cubic K2O (space group Fm-3m, No. 225) was studied in ML-r2SCANh, where its high-frequency dielectric constant equals 2.75.
monoclinic La7Ir9S24 (space group C2/m, No. 12) was studied in ML-r2SCAN+rVV10, where its isotope-pure κ_ph at room temperature, averaged over directions (BTE, r2SCAN) equals 5.3 W m-1 K-1.
IrSi/O-terminated diamond (001) was studied in ML-r2SCAN, where its interfacial energy γ equals -1.01 J/m2.
Within ML-r2SCAN+rVV10 with HSE06 band edges, Mg3NF3 (100) [Pm-3m] contacted by Sb (0001) [R-3m] (remark: this method failed a lab check) is found to have an electron injection barrier of 3.29 eV.
Within ML-r2SCAN, the (101) facet of tetragonal Ba3CoON2 (space group P4/mmm, No. 123) is found to have an E_vac − E_VBM of 2.03 eV.
Within ML-r2SCAN+rVV10 with HSE06 band edges, the H interstitial in orthorhombic GaGe2Si4As (space group Pmm2, No. 25) (remark: further charges may be stable) is found to have a (1+/0) thermodynamic transition level above the valence band edge of 0.55 eV.
Within ML-r2SCAN, triclinic Ba(O2)F3 (space group P-1, No. 2) is found to have a m_h* of 11.7 mₑ.
Within an ML model of a learned potential, glassy S65Ge30Si5 is found to have a density (d) of 2.46 g/cm³.
Within ML-r2SCAN, hexagonal ScInSe2 (space group P6_3/mmc, No. 194) is found to have an ε_elec from r2SCAN of 10.7.
Within ML-r2SCAN+rVV10, ThSe (100) [Fm-3m] on a PbZrO3 (001) [Pbam] substrate (remark: this method failed a lab check) is found to have an ideal work of separation of 1.77 J/m2.
glassy SiO2-Sc2O3-MgO (molar ratio 84.3:8.1:7.6) was studied in an ML model of a learned potential, where its density (d) equals 2.40 g/cm³.
Within ML-r2SCAN, orthorhombic Na6Sr2Ti12S2O33 (space group Pca2_1, No. 29) is found to have an ε_elec from r2SCAN of 4.28.